interface of SrTi0.5Zr0.5O3 with SrTi0.75Sn0.25O3 (substrate: PrScO3(001))
functional: an ML model of a dielectric-dependent hybrid + spin-orbit coupling
remark: this method failed a lab check
electron barrier from the first layer into the second: -0.66 eV

tetragonal Cd3BeTe4 (cadmium beryllium telluride) (I-42m, #121), interstitial Li atom
functional: an ML model of the study of a defect (r2SCAN+rVV10, against HSE06's band edges)
remark: further charges may be stable
defect's formation energy in mid-gap, under the growth that favours it: 0.51 eV

tetragonal NaMg2AlSb (sodium magnesium aluminum antimonide) (P4/nmm, #129)
functional: ML-r2SCAN meta-GGA
plasma frequency: 4.17 eV

Pd2Ga/InGaP2(001) Schottky contact
functional: ML-r2SCAN meta-GGA
interface energy: 0.76 J/m²